Estimated by a model fitted to DFT

compound; symmetry; case; method; remark; result
wurtzite GaN; P63mc; Zr on the Ga sublattice and one P atom in place of a host N atom side by side; surrogate HSE06; -; charge-neutral pair binding energy -0.21 eV
cubic InP; F-43m; interstitial Cu next to interstitial In; ML-HSE06; shallow levels aren't counted; (+4/+2) level measured from the valence band maximum 0.24 eV
zinc-blende GaAs; F-43m; single Mo atom replacing Ga next to the Ga monovacancy; surrogate HSE06; -; charge-conserving binding energy for Mo_Ga(+1) + v_Ga(-2) → Mo_Ga–v_Ga(-1) 1.24 eV
BAs; F-43m; Ta interstitial, q = +2, zinc-blende; estimated r2SCAN; -; long-range migration barrier 2.79 eV
HfZrO4; Pc; interstitial N as a nearest neighbour of one Al atom in place of a host Zr atom, an ordered alloy; ML-HSE06; -; neutral-state association energy 2.49 eV
4H-SiC; P63mc; Cl on C's site next to interstitial Li; ML-estimated HSE06; shallow levels aren't counted; transition level above valence band (0/-1) 3.11 eV
monoclinic HfO2; P21/c; In_Hf substitution paired with substitutional silicon on the oxygen sublattice; surrogate HSE06; shallow levels aren't counted; -2/-3 thermodynamic level (from VBM) 3.7 eV
ZnSe; F-43m; Ga migration by the interstitial mechanism, zinc-blende, charge +1; ML-estimated r2SCAN; -; migration enthalpy 0.94 eV
GaSb; F-43m; Ni migration by the vacancy mechanism, zinc-blende, on Ga's site, paired with a vacancy of Ga, charge +2; ML-r2SCAN; -; diffusion barrier 1.59 eV
α-Al2O3; -; Cr_i interstitial beside a Be atom occupying an Al site; ML-estimated HSE06; -; association energy for Be_Al(-1) + Cr_i(+3) → Be_Al–Cr_i(+2) 2.43 eV
alpha-quartz GeO2; P3121; nearest-neighbor pair of interstitial Li and an Al atom occupying a Ge site; surrogate HSE06; -; E_B (neutral) 4.98 eV
β-Si3N4; -; substitutional B on the Si sublattice paired with C substituting for N; ML-HSE06; shallow levels aren't counted; energy of the +1/0 transition above the valence band top 0.72 eV
rhombohedral perovskite LaAlO3; -; lanthanum in place of one oxygen atom beside iodine in place of one oxygen atom; ML-predicted HSE06; -; fixed-charge binding energy (q = -1) 0.73 eV
zinc-blende GaP; F-43m; nearest-neighbor pair of a H_i interstitial and F replacing a P atom; ML-HSE06; -; binding energy with the Fermi level at the valence band's top 0.03 eV
diamond-cubic Ge; -; Te in place of one Ge atom paired with a Co interstitial; estimated HSE06; shallow levels aren't counted; transition level above valence band (+2/+1) 0.49 eV
diamond cubic Si; Fd-3m; interstitial Na next to interstitial vanadium (V, which isn't a vacancy); estimated DFT-HSE06; -; binding energy (positive if they attract) (Na_i(+1) + vanadium_i(0) + e⁻ → Na_i–vanadium_i(0)) 0.57 eV
CuAu-I ordered InGaAs2; P-4m2; B_In substitutional defect in the first coordination shell of interstitial Cl, an ordered alloy; ML-estimated HSE06; shallow levels aren't counted; transition level for +1/0 relative to the VBM 0.49 eV
wurtzite AlN; -; Mn on the Al site beside Mn on the Al site; ML-estimated HSE06; -; binding energy for Mn_Al(0) + Mn_Al(0) → Mn_Al–Mn_Al(0) 0.52 eV
hafnon (HfSiO4); -; nearest-neighbor pair of an I_O substitution and a Br atom occupying an O site; ML-estimated HSE06; -; binding energy (positive if they attract) (Br_O(+1) + I_O(+3) → Br_O–I_O(+4)) -0.45 eV
zinc-blende BN; -; Ga on B's site next to P on B's site; ML-predicted HSE06; shallow levels aren't counted; thermodynamic +1/0 level above the valence band 4.34 eV
cubic Sc2O3; Ia-3; complex of a vacancy on the O sublattice and the Cu_i defect at nearest-neighbour separation; surrogate HSE06; -; binding energy (positive if they attract) (v_O(0) + Cu_i(0) → v_O–Cu_i(0)) 1.56 eV
α-quartz SiO2; P3221; Na on the Si sublattice and the Cr interstitial on neighbouring sites; surrogate HSE06; -; binding energy for Na_Si(-1) + Cr_i(+2) → Na_Si–Cr_i(+1) 4.78 eV
MgO; Fm-3m; 1NN complex of substitutional C on the O site with Ti occupying one Mg site; ML-HSE06; -; binding energy in the neutral charge state 3.97 eV
zinc-blende SiGe; -; Ag_Si-N_Si complex, an ordered alloy; ML-predicted HSE06; -; binding energy (positive if they attract) (between neutral defects) 0.88 eV